# Estimates from a network trained on simulations for real and hypothetical materials

When P-3m1 La2O2S(01-11) on Cm AlGa3N4(010) [wurtzite (11-20)] is calculated with ML-r2SCAN+rVV10 with HSE06 band edges, the valence band discontinuity ΔEv (positive if higher in La2O2S) is -0.4 eV. When a tetragonal PrOCl(001)/cubic GaN(110) junction is calculated with ML-r2SCAN+rVV10 with HSE06 band edges (remark: 4f levels left out), the valence band discontinuity ΔEv (positive if higher in PrOCl) is -1.7 eV. We ran ML-r2SCAN+rVV10 with HSE06 band edges on a tetragonal BaSrTi2O6(100) [perovskite (110)]/cubic Ge(110) junction, lattice match 4 and found that its valence band discontinuity ΔEv (positive if higher in BaSrTi2O6) is -3.5 eV. We ran ML-r2SCAN+rVV10 with HSE06 band edges on a cubic Na2O(111)/cubic BeS(111)B junction and found that its valence band discontinuity ΔEv (positive if higher in Na2O) is -0.2 eV. When a cubic LiCl(100)/rhombohedral Sr3V2O8(0001) junction is calculated with ML-r2SCAN+rVV10 with HSE06 band edges, the valence band discontinuity ΔEv (positive if higher in LiCl) is -0.3 eV. We ran ML-r2SCAN+rVV10 with HSE06 band edges on a cubic Gd2Ti2O7(110)/hexagonal CdSe(10-10) junction (remark: 4f levels left out) and found that its valence band discontinuity ΔEv (positive if higher in Gd2Ti2O7) is -1.9 eV. When a rhombohedral CaCN2(01-12)/cubic BN(110) junction is calculated with ML-r2SCAN+rVV10 with HSE06 band edges, the valence band discontinuity ΔEv (positive if higher in CaCN2) is 0.1 eV. When P63/mmc MoTe2(0001) on F-43m ErNiSb(110) is calculated with ML-r2SCAN+rVV10 with HSE06 band edges (remark: 4f levels left out), the valence band discontinuity ΔEv (positive if higher in MoTe2) is -0.7 eV. When R-3m RbDyS2(0001) on P42/n Ag4SiO4(101) is calculated with ML-r2SCAN+rVV10 with HSE06 band edges (remark: 4f levels left out), the valence band discontinuity ΔEv (positive if higher in RbDyS2) is 0.5 eV. When Ia-3 Dy2O3(110) on Fm-3m NaI(100), fit 2 is calculated with ML-r2SCAN+rVV10 with HSE06 band edges (remark: 4f levels left out), the valence band discontinuity ΔEv (positive if higher in Dy2O3) is -0.7 eV. When a tetragonal LaOF(100)/hexagonal AgCoO2(10-10) junction is calculated with ML-r2SCAN+rVV10 with HSE06 band edges, the valence band discontinuity ΔEv (positive if higher in LaOF) is 0.1 eV. When a cubic SiC2N4(100)/hexagonal SrAgP(10-10) junction is calculated with ML-r2SCAN+rVV10 with HSE06 band edges, the valence band discontinuity ΔEv (positive if higher in SiC2N4) is -3.1 eV.